Output of a DFT surrogate for possibly hypothetical materials (not simulated directly):

compound, space group, theory, me* [m_0]
Li4 O4 Ti1, "Cmcm, #63", ML-r2SCAN+rVV10, 5
CsNp2O6, P-1, ML-r²SCAN, 5
Gd1 La1 O3, "Pnma, #62", "ML-r2SCAN+rVV10, without spin-orbit coupling, over all directions", 6
K2 O6 Sb1 U1, "P-1, #2", ML-r2SCAN+U, 2.1
Gd2SnAt2, P-3m1, ML-r2SCAN+rVV10, 0.4
NaBeAs, P4/nmm, ML-r²SCAN, 0.5
Pt3 Se4 Te8 W6, "C2, #5", ML-r2SCAN+rVV10, 1.0
Au1 S2 Sc1, "P21/c, #14", ML-r2SCAN+rVV10, 0.7
Al1 Ba2 La1 O5, "Fmmm, #69", ML-r²SCAN, 0.9
Cu1 In1 S4 Sn1, "I-4, #82", ML-r²SCAN, 0.21
Ag1 F5 Na4, "Immm, #71", ML-r²SCAN, 0.6
Mg1 O4 Rb6, "P63mc, #186", ML-r²SCAN, 0.4
Ge1 Mg1 S5 Zn1, "C2/c, #15", ML-r²SCAN, 0.5
Al1 Ga2 S6 Y1, "C2/c, #15", ML-r²SCAN, 0.7
Cl19 Co1 H2 Sr1 Zr6, "P-1, #2", ML-r²SCAN, 22
Ag1 As1 Ge1 O5, "Pmn21, #31", ML-r²SCAN, 0.3
F8 Hg1 Rb3 Tl3, "R-3m, #166", ML-r²SCAN, 0.9
As1 Cl1 Na16 O15 Sb2, "F-43m, #216", ML-r²SCAN, 0.5
AgSO3·2H2O, "P212121, #19", ML-r²SCAN, 1.0
Ge1 S5 Sc2, "Imm2, #44", ML-r2SCAN+rVV10, 0.7
Rb2LiVO4, F-43m, ML-r2SCAN+U, 5
C17H16BrNO, "P21, #4", ML-r2SCAN+rVV10, 6
C8H6N2S4, C2221, ML-r2SCAN+rVV10, 3
Cs1 Rb2 S1 Se3 V1, "Cmc21, #36", ML-r²SCAN, 2.5